Learned estimates of DFT results for materials that may not exist (not first-principles results)

GeTe₂ (germanium ditelluride) (space group Pnnm), (110)-oriented surface by ML-r2SCAN meta-GGA → electron work function 4.90 eV
Si27As4 (space group Cmcm), interstitial As by ML-HSE06 hybrid DFT (remark: further charges may be stable) → (1+/0) donor level above the valence band 0.47 eV
Sr(SCN)₂ (strontium thiocyanate) (space group C2/c), Hᵢ by ML-HSE06 hybrid DFT (remark: further charges may be stable) → (1+/0) donor level above the valence band 2.41 eV
TiRe(100) contact to tetragonal BaTiO₃(100) by ML-r²SCAN+rVV10 with HSE06 band edges (remark: this method failed a lab check) → n-type Schottky barrier height 0.33 eV
Y₆GeAs₂S₃ (space group C2/m) by ML-r2SCAN meta-GGA → plasma frequency 4.17 eV
a-Si₀.₅₅Y₀.₃₉Al₀.₀₆O₁.₇₈ by ML-r²SCAN+rVV10 (remark: a learned potential made the glass) → volumetric mass density 3.60 g/cc
Mn₃Ta₆O₁₁ (space group P-3m1) by ML-r²SCAN+U and HSE06 → ε_s 13.7
ordered Cs₁.₅Rb₁.₅TlAs₂O₈ (space group P-3) by ML-r2SCAN meta-GGA → conduction-band effective mass 0.58 m_0
Ni alloyed with Tl (T = 600 K) by ML-r2SCAN meta-GGA → free energy of grain boundary segregation -0.98 eV
amorphous Al45La37Si18 oxide by ML-r2SCAN meta-GGA (remark: a learned potential made the glass) → ΔE_f -3.35 eV per atom
ordered HgSn₀.₅Si₀.₅P₂ (space group I-4) by ML-r2SCAN meta-GGA (remark: without LO-TO splitting) → highest phonon wavenumber at q = 0 (without LO–TO splitting) 445 cm-1
Al₀.₁₈₇₅In₀.₈₁₂₅As–Ga₀.₂₅In₀.₇₅As heterointerface, (001) orientation, at the in-plane lattice constant of AlAs₀.₁₈₇₅Sb₀.₈₁₂₅ by ML-HSE06 + spin-orbit coupling (remark: this method failed a lab check) → conduction band offset E_c(second layer) − E_c(first layer) -0.23 eV
amorphous silicon calcium oxynitride (Si₀.₆₁Ca₀.₃₉O₁.₂₉₄N₀.₂₁₁) by ML-r²SCAN with HSE06's shift (remark: a learned potential made the glass; this method failed a lab check) → estimated Tauc gap 5.74 eV
SnO₂ (tin(IV) oxide) (space group Pnma), Oᵢ by ML-r²SCAN with HSE06 band edges (remark: further charges may be stable) → (1+/0) donor level above the valence band 1.41 eV
Gd₉Sc₅In₄O₂₇ (space group P-3c1) by ML-HSE06 hybrid DFT → electronic part of the relative permittivity (ε_el) 4.03
Fm-3m NiSi2(110) on Fm-3m SrO(100) by ML-r²SCAN+rVV10 with HSE06 band edges (remark: this method failed a lab check) → n-type Schottky barrier height 2.95 eV
Ba₄ZnAl₃ (space group R-3m), (01-15)-oriented surface by ML-r2SCAN meta-GGA → electron work function 2.40 eV
La₂FeTiAsN₃ (space group P4/nmm) by ML-r2SCAN meta-GGA (remark: without LO-TO splitting) → highest phonon wavenumber at q = 0 (without LO–TO splitting) 708 cm-1
Sb₂TlSe₄I (space group C2/m), (10-1)-oriented surface by ML-r²SCAN+rVV10 → ionization potential 5.43 eV
Ta₂Fe₃AlSb (space group Pnma), Al_Ta–Ta_Al double antisite, charge: 0 by ML-r2SCAN meta-GGA → defect formation energy E_form of a closely spaced antisite pair 0.97 eV
La₃Zn₂GaTe₂P₂₀ (space group P2₁/m), (001)-oriented surface by ML-r²SCAN+rVV10 → surface energy per unit area 0.55 J/m2
K₂LiAg₃HgF₁₄ (space group P2/c) by ML-r2SCAN meta-GGA → m_h* 10.6 m_0
amorphous In44W24Zn21Sn11 oxide by ML-r²SCAN with HSE06's shift (remark: a learned potential made the glass; this method failed a lab check) → estimated Tauc gap 3.43 eV
Li₃SbO₄ (lithium orthoantimonate) (space group P2/c), Si_Sb, optimal growth conditions for forming the defect by ML-r²SCAN with HSE06 band edges (remark: further charges may be stable) → midgap formation energy 1.57 eV